Estimated by a model fitted to DFT

ML-r2SCAN+rVV10 predicts that CaTiO₃(010) (Pnma) deposited on CuScO₂(11-20) (P6₃/mmc) has a work of separation of 1.68 J/m².
ML-r2SCAN+rVV10 predicts that SrZnF₄(112) (I4₁/a) deposited on KErTe₂(0001) (R-3m) has a work of separation of 0.43 J/m².
ML-r2SCAN+rVV10 gives NbRh₃(110) (Pm-3m) deposited on Nb₂GaC(10-10) (P6₃/mmc) a work of separation of 2.97 J/m².
ML-r2SCAN+rVV10 predicts that TaRu(101) (P4/mmm) deposited on Cu₃Al(100) (Pmmn) has a work of separation of 3.99 J/m².
ML-r2SCAN+rVV10 predicts that TiO₂(100) (P4₂/mnm) deposited on BaSb₂O₆(11-20) (P-31m) has a work of separation of 1.04 J/m².
ML-r2SCAN+rVV10 gives BaAg₂(121) (Imma) deposited on Cu(100) (Fm-3m) a work of separation of 1.99 J/m².
ML-r2SCAN+rVV10 gives Mg(10-10) (P6₃/mmc) deposited on BaCl₂(001) (Pnma) (remark: this method failed a lab check: work of separation) a work of separation of 0.34 J/m².
ML-r2SCAN+rVV10 gives K₂S₃(010) (Cmc2₁) deposited on CuBS₂(101) (I-42d) a work of separation of 0.7 J/m².